Estimated by a model fitted to DFT

Within surrogate r²SCAN+rVV10, a film of P-6m2 LiPd(0001) on P-3m1 Ge₂As₂Te₅(0001) (remark: this method failed a lab check: work of separation) is found to have a work of separation of 2.2 J/m².

Within surrogate r²SCAN+rVV10, a film of P6₃/mmc Ru(10-10) on Fm-3m Al(110) is found to have a work of separation of 4.3 J/m².